Tl2MgO2 (I41md, no. 109) | ML-rev-vdW-DF2 | energy of formation -1.4 eV per atom
Y3Ag4Ga2 (C2/m, no. 12) | ML-r²SCAN | shear modulus 33 GPa
KCdGeP2 (P-1, no. 2) | ML-r²SCAN+rVV10 | predicted band gap 1.3 eV
YHf44B90 (Cmmm, no. 65) | ML-r²SCAN, quasi-harmonic to first order | mean linear thermal expansion at 300 K by r2SCAN 5 10⁻⁶/K
P63/mmc Ti2GaC(0001) on C2/c LaNbO4(110) | ML-r²SCAN+rVV10 with HSE06 band edges (remark: this method failed a lab check) | electron barrier 0.6 eV
tribarium diarsenate (R-3m, no. 166), K_Ba | ML-HSE (remark: further charges may be stable) | transition level above valence band (+1/0) 0.3 eV
amorphous Te75Mo25 oxide | ML-r²SCAN+rVV10 (remark: a learned potential made the glass) | Young's modulus 47 GPa
Sr2Ge(001)/BaO(100) junction | ML-r²SCAN+rVV10 (remark: this method failed a lab check) | work of separation 0.6 J/m²